# Predictions of a model fitted to DFT for real and hypothetical materials

Calculations on NaBi2TaO6 (space group P21/c) with ML-r2SCAN, quasi-harmonic to first order yield a r2SCAN-calculated average linear thermal expansivity at T = 300 K of 10.9 ppm/K.

With ML-r²SCAN, we obtain for Na3TcC13 (space group P-6m2) an average linear thermal expansion coefficient at 300 K of 13.6 ppm/K.

With ML-r2SCAN+rVV10, quasi-harmonic to first order, we obtain for lanthanum gallium oxide (LaGaO3) (space group C2) a r2SCAN-calculated average linear thermal expansivity at T = 300 K of 6.5 ppm/K.

With ML-r2SCAN+rVV10, quasi-harmonic to first order, we obtain for the cesium scandium cadmium telluride CsScCdTe3 (space group Cmcm) a r2SCAN-calculated average linear thermal expansivity at T = 300 K of 21.1 ppm/K.

Calculations on HfZrFeSb2Pd (space group I-42d) with ML-r2SCAN, quasi-harmonic to first order yield a r2SCAN-calculated average linear thermal expansivity at T = 300 K of 7.9 ppm/K.

Calculations on the palladium boride Pd2B (space group Pnnm) with ML-r2SCAN, quasi-harmonic to first order yield a r2SCAN-calculated average linear thermal expansivity at T = 300 K of 9.4 ppm/K.

With ML-r2SCAN, quasi-harmonic to first order, we obtain for the nickel arsenide Ni3As (space group Pmmn) a r2SCAN-calculated average linear thermal expansivity at T = 300 K of 14.3 ppm/K.

With ML-r2SCAN, quasi-harmonic to first order, we obtain for the lead scandium nitride Pb2Sc4N3 (space group P-3m1) a r2SCAN-calculated average linear thermal expansivity at T = 300 K of 12.1 ppm/K.

Calculations on the Y-Ni-Zn compound Y2NiZn (space group Amm2) with ML-r2SCAN, quasi-harmonic to first order yield a r2SCAN-calculated average linear thermal expansivity at T = 300 K of 12.6 ppm/K.

With ML-r2SCAN, quasi-harmonic to first order, we obtain for Ge1 N32 Si2 Tb14 W7 (space group P-1) a r2SCAN-calculated average linear thermal expansivity at T = 300 K of 6.2 ppm/K.

With ML-r²SCAN, we obtain for the lanthanum ruthenium gallium boride LaRu2Ga2B (space group P4/mmm) an average linear thermal expansion coefficient at 300 K of 8.3 ppm/K.

With ML-r2SCAN, quasi-harmonic to first order, we obtain for the cesium bismuth ruthenium fluoride Cs3BiRuF9 (space group P6_3) a r2SCAN-calculated average linear thermal expansivity at T = 300 K of 25.0 ppm/K.

With ML-r²SCAN, we obtain for ZrO (space group P-62m) an average linear thermal expansion coefficient at 300 K of 6.6 ppm/K.

With ML-r²SCAN, we obtain for the rhodium manganese antimonide Rh2MnSb (space group P6_3/mmc) an average linear thermal expansion coefficient at 300 K of 11.9 ppm/K.

Calculations on ordered In0.0625Ga0.9375As (space group P3m1) with ML-r²SCAN yield an average linear thermal expansion coefficient at 300 K of 6.5 ppm/K.

Calculations on Be6 Ge2 O12 Si1 (space group P-1) with ML-r2SCAN, quasi-harmonic to first order yield a r2SCAN-calculated average linear thermal expansivity at T = 300 K of 3.0 ppm/K.